Estimated by a model fitted to DFT

{"compound": "P213 ZrOS(100)/I-4 ZnGa2Se4(001) interface", "method": "ML-estimated r2SCAN+rVV10", "work of separation W_sep [J/m^2]": 2.02}
{"compound": "Pm-3m TaIr3(100)/I4/mmm TiGa3(112) interface", "method": "ML-estimated r2SCAN+rVV10", "work of separation W_sep [J/m^2]": 4.58}
{"compound": "P63/mmc AuSn(10-10)/Pnma SrSnO3(010) interface", "method": "ML-estimated r2SCAN+rVV10", "remark": "this method failed a lab check: work of separation", "work of separation W_sep [J/m^2]": 1.19}
{"compound": "P63/mmc Pt2B(0001)/Immm V3B4(001) interface", "method": "ML-estimated r2SCAN+rVV10", "work of separation W_sep [J/m^2]": 4.5}
{"compound": "P63/mmc Ti3SiC2(0001)/P63/mcm Ti5Si3(10-10) interface", "method": "ML-estimated r2SCAN+rVV10", "work of separation W_sep [J/m^2]": 4.44}
{"compound": "Fm-3m YB12(100)/Fd-3m Ca2Ta2O7(100) interface", "method": "ML-estimated r2SCAN+rVV10", "remark": "this method failed a lab check: work of separation", "work of separation W_sep [J/m^2]": 1.46}
{"compound": "I-42d MgGeAs2(001)/I4/mmm SnF4(001) interface", "method": "ML-estimated r2SCAN+rVV10", "work of separation W_sep [J/m^2]": 0.71}
{"compound": "Pm-3m NdCd(100)/R-3c PrAlO3(01-12) interface", "method": "ML-estimated r2SCAN+rVV10", "remark": "this method failed a lab check: work of separation", "work of separation W_sep [J/m^2]": 1.89}
{"compound": "P63/mmc YCuO2(10-10) on I4/mmm Bi2O2Te(101)", "method": "ML-estimated r2SCAN+rVV10", "work of separation W_sep [J/m^2]": 0.63}
{"compound": "P63/mmc NbSe2(0001)/P63mc MoN(10-10) interface", "method": "ML-estimated r2SCAN+rVV10", "work of separation W_sep [J/m^2]": 1.28}
{"compound": "Pnma IrSi(101) on Fm-3m Pt(111)", "method": "ML-estimated r2SCAN+rVV10", "work of separation W_sep [J/m^2]": 4.08}
{"compound": "P4/mbm Hf3Si2(100)/Fm-3m TaN(100) interface", "method": "ML-estimated r2SCAN+rVV10", "work of separation W_sep [J/m^2]": 3.09}
{"compound": "P63/mmc Hf(10-11)/Pm-3m ZrRu(100) interface", "method": "ML-estimated r2SCAN+rVV10", "work of separation W_sep [J/m^2]": 5.61}
{"compound": "Pm-3m VRh3(100)/Pm-3m TmIn3(110) interface", "method": "ML-estimated r2SCAN+rVV10", "work of separation W_sep [J/m^2]": 3.43}
{"compound": "Cmc21 Cs2S3(110) on F-43m AlP(111)A", "method": "ML-estimated r2SCAN+rVV10", "work of separation W_sep [J/m^2]": 0.52}
{"compound": "Pm-3m HoHg(110)/P63/mmc NbSe2(0001) interface", "method": "ML-estimated r2SCAN+rVV10", "work of separation W_sep [J/m^2]": 1.96}
{"compound": "P42/mnm TaO2(110)/R-3m RbErS2(0001) interface", "method": "ML-estimated r2SCAN+rVV10", "remark": "this method failed a lab check: work of separation", "work of separation W_sep [J/m^2]": 0.3}
{"compound": "C2/c Ta6S(100)/Cmc21 Ge2ON2(110) interface", "method": "ML-estimated r2SCAN+rVV10", "remark": "this method failed a lab check: work of separation", "work of separation W_sep [J/m^2]": 3.13}
{"compound": "P4/mbm Mo3B2(201)/P-4m2 InGaSb2(112) [zincblende (110)] interface", "method": "ML-estimated r2SCAN+rVV10", "remark": "this method failed a lab check: work of separation", "work of separation W_sep [J/m^2]": 2.12}
{"compound": "I-42d CuInS2(101)/Cmc21 BaMgF4(010) interface", "method": "ML-estimated r2SCAN+rVV10", "work of separation W_sep [J/m^2]": 0.31}
{"compound": "P63/mmc Ti3SiC2(10-12)/F-43m InAs(100) interface", "method": "ML-estimated r2SCAN+rVV10", "remark": "this method failed a lab check: work of separation", "work of separation W_sep [J/m^2]": 1.82}
{"compound": "Pm-3m LaCd(100) on P63/mmc Re(10-10)", "method": "ML-estimated r2SCAN+rVV10", "work of separation W_sep [J/m^2]": 3.2}
{"compound": "P63/mmc Ru(0001) on Fm-3m MgS(100)", "method": "ML-estimated r2SCAN+rVV10", "remark": "this method failed a lab check: work of separation", "work of separation W_sep [J/m^2]": 1.5}
{"compound": "Pnma TiSi(110)/Cmcm SnSe(111) interface", "method": "ML-estimated r2SCAN+rVV10", "remark": "this method failed a lab check: work of separation", "work of separation W_sep [J/m^2]": 1.4}
{"compound": "Im-3m Cr(111)/P63/mmc NiAs(10-10) interface", "method": "ML-estimated r2SCAN+rVV10", "work of separation W_sep [J/m^2]": 3.73}
{"compound": "Pm-3n Nb3Te(110)/P2/c ScNbO4(010) interface", "method": "ML-estimated r2SCAN+rVV10", "remark": "this method failed a lab check: work of separation", "work of separation W_sep [J/m^2]": 2}
{"compound": "Pnma ZrGe(110)/I4/mmm BaO2(001) interface", "method": "ML-estimated r2SCAN+rVV10", "remark": "this method failed a lab check: work of separation", "work of separation W_sep [J/m^2]": 1.08}
{"compound": "Fm-3m Li2S(111)/Fm-3m HfO2(111) interface", "method": "ML-estimated r2SCAN+rVV10", "work of separation W_sep [J/m^2]": 0.45}
{"compound": "I-42m V3S(101)/C2/c BiVO4(110) interface", "method": "ML-estimated r2SCAN+rVV10", "remark": "this method failed a lab check: work of separation", "work of separation W_sep [J/m^2]": 2.36}
{"compound": "Fd-3m Si(100) on Cmc21 Rb2Se3(010)", "method": "ML-estimated r2SCAN+rVV10", "work of separation W_sep [J/m^2]": 0.82}
{"compound": "I4/mmm Mn2Au(110) on P42/mnm TiO2(100)", "method": "ML-estimated r2SCAN+rVV10", "remark": "this method failed a lab check: work of separation", "work of separation W_sep [J/m^2]": 1.39}
{"compound": "R-3m Sb2Te2Se(0001) on I4/mmm Ba2PbO4(110)", "method": "ML-estimated r2SCAN+rVV10", "work of separation W_sep [J/m^2]": 0.34}